Estimated by a model fitted to DFT

I4/mcm CuAl2(211) on Fm-3m PbSe(100) was studied in surrogate r2SCAN+rVV10 (remark: this method failed a lab check: work of separation), where its work of separation equals 0.94 J m⁻².

FePt(001) [P4/mmm] deposited on Pt(111) [Fm$\bar{3}$m] was studied in surrogate r2SCAN+rVV10, where its work of separation equals 5.19 J m⁻².

Within surrogate r2SCAN+rVV10, Pm-3m RuAl(110) on F-43m BeS(110) (remark: this method failed a lab check: work of separation) is found to have a work of separation of 1.49 J m⁻².

Within surrogate r2SCAN+rVV10, P63/mmc Nb2AlC(0001) on Pna21 ZnGeN2(100) (remark: this method failed a lab check: work of separation) is found to have a work of separation of 4.03 J m⁻².

CoGe$_{2}$(110) [Cmce] deposited on Te(10$\bar{1}$0) [P3$_{1}$21] was studied in surrogate r2SCAN+rVV10 (remark: this method failed a lab check: work of separation), where its work of separation equals 1.62 J m⁻².

P4/mmm NbRu(110) on Fm-3m YSb(100) was studied in surrogate r2SCAN+rVV10, where its work of separation equals 2.43 J m⁻².

Ti$_{5}$Se$_{4}$(100) [I4/m] deposited on ZnSb(010) [Pbca] was studied in surrogate r2SCAN+rVV10 (remark: this method failed a lab check: work of separation), where its work of separation equals 0.62 J m⁻².

I-42d AgGaS2(110) on I4/m Ga2Te5(101) was studied in surrogate r2SCAN+rVV10, where its work of separation equals 0.83 J m⁻².

P-3m1 Sb2Te(0001) on P63/mmc Co(10-11) was studied in surrogate r2SCAN+rVV10, where its work of separation equals 1.75 J m⁻².

Lu(0001) [P6$_{3}$/mmc] deposited on InP(110) [F$\bar{4}$3m] was studied in surrogate r2SCAN+rVV10 (remark: this method failed a lab check: work of separation), where its work of separation equals 2.44 J m⁻².

KNbO$_{3}$(010) [Amm2] deposited on PbI$_{2}$(0001) [P6$_{3}$mc] [4H polytype] was studied in surrogate r2SCAN+rVV10, where its work of separation equals 0.28 J m⁻².

Within surrogate r2SCAN+rVV10, Ti$_{2}$N(210) [P4$_{2}$/mnm] deposited on Ti$_{3}$B$_{4}$(001) [Immm] is found to have a work of separation of 3.23 J m⁻².